Approximate values from a learned model for real and hypothetical materials:

* P4H9PtC5N in #2: ML-r2SCAN+rVV10 and r2SCAN total infrared intensity 2962 km/mol
* CaLaMg4SiSnP7 in P-1: ML-r2SCAN+rVV10 and r2SCAN total infrared intensity 7810 km/mol
* CdZr5O11 in #62: ML-r2SCAN meta-GGA total infrared intensity 21394 km/mol
* NaSr3SbO6 in #167: ML-r2SCAN meta-GGA total infrared intensity 6082 km/mol
* Li2V4O11 in #5: ML-r2SCAN+U and HSE06 total infrared intensity 25547 km/mol
* Cs2HgGeSe4 in #121: ML-r2SCAN+rVV10 and r2SCAN total infrared intensity 972 km/mol
* Zn4O(AsO4)2 in #2: ML-r2SCAN and HSE06 total infrared intensity 8012 km/mol
* MgBe2Ag6Sn3Se10S2 in #14: ML-r2SCAN+rVV10 and r2SCAN total infrared intensity 3976 km/mol
* YCuS2 in #31: ML-r2SCAN+rVV10 and r2SCAN total infrared intensity 1684 km/mol
* Sb6MgO10 in R-3m: ML-r2SCAN+rVV10 and PBEsol+U total infrared intensity 15149 km/mol
* Na2IF in #57: ML-r2SCAN+rVV10 and r2SCAN total infrared intensity 600 km/mol
* MnTe2O5 in Pbcn: ML-r2SCAN+U and HSE06 total infrared intensity 5982 km/mol
* PaNb3O6 in #148: ML-r2SCAN and HSE06 total infrared intensity 13004 km/mol
* K2HgTiSe4 in I-42m: ML-r2SCAN+rVV10 and r2SCAN total infrared intensity 1551 km/mol
* Sr5Ba3Te8 in #166: ML-r2SCAN+rVV10 and r2SCAN total infrared intensity 2454 km/mol
* KYSnBr6 in P-31c: ML-r2SCAN meta-GGA total infrared intensity 1238 km/mol
* Mg5Se3O2 in #160: ML-r2SCAN+rVV10 and r2SCAN total infrared intensity 4759 km/mol
* Ti3Sb2(PO4)6 in #146: ML-r2SCAN and HSE06 total infrared intensity 45401 km/mol
* SrGa4Se7 in #7: ML-r2SCAN+rVV10 and r2SCAN total infrared intensity 2199 km/mol
* Na3SbF12 in P-1: ML-PBEsol+U total infrared intensity 2334 km/mol
* Mg2Zn3Cd5Ge5S5 in #9: ML-r2SCAN+rVV10 and r2SCAN total infrared intensity 4307 km/mol
* MoSeO4 in #8: ML-r2SCAN+U and HSE06 total infrared intensity 6415 km/mol
* SrNi3Cu2O6 in #8: ML-r2SCAN and HSE06 total infrared intensity 6214 km/mol
* AlWO4 in #71: ML-r2SCAN meta-GGA total infrared intensity 7665 km/mol